A fitted model's guesses for possibly hypothetical materials (not simulated directly).

Task: estimate the ML-DFT (r2SCAN) result for CdCsP (P4/nmm).
Answer: hole-polaron mass m_pol 1.0 m_0

Q: What does ML-r²SCAN shifted to the HSE06 gap give for Sn6Ge9Ir10S15 (Pc)?
A: The birefringence Δn at long wavelengths is 0.05.

Task: estimate the ML-DFT (r2SCAN) result for ScLaO3 (Pnma) (at 300 K).
Answer: lattice thermal diffusivity 2.0 mm²/s

Q: What does ML-DFT (r2SCAN) give for ZnIr5Y6 (Immm)?
A: The imaginary part of the dielectric constant at a wavelength of 633 nm is 10.

Task: estimate the ML-r²SCAN and r²SCAN+rVV10 result for CH5FO4PSc (P212121).
Answer: αel 11 Å³ per formula unit

Q: What does ML-r²SCAN shifted to the HSE06 gap+SOC give for Gd2KCsSe4 (P-3m1)?
A: The estimated E_onset − Eg is 0.40 eV.

Task: estimate the ML-r²SCAN+rVV10 result for Al3Zr (Pm-3m).
Answer: magnetization M 0.00 μB per atom

Q: What does ML-r²SCAN+U give for S7TiO12 (P1)?
A: The estimated band gap volume deformation potential is 0.2 eV.

Q: What does ML-r²SCAN and PBEsol+U give for Gd5Ru2O12 (C2/m)?
A: The IR intensity of the most intense mode is 3278 km/mol.

Task: estimate the ML-r²SCAN+SOC result for SnInAgTe4 (I-4).
Answer: k-linear spin-splitting coefficient of the valence band 0.136 eV Å

Task: estimate the ML-r²SCAN+rVV10 shifted to the HSE06 gap result for C8H12CoI2O4S (Pmc2_1).
Answer: direct-transition absorption onset at α = 1 × 10⁴ cm⁻¹ 4.3 eV

Task: estimate the ML-DFT (r2SCAN) result for MnGdSi (Pnma).
Answer: Debye-averaged speed of sound 3.2 km s⁻¹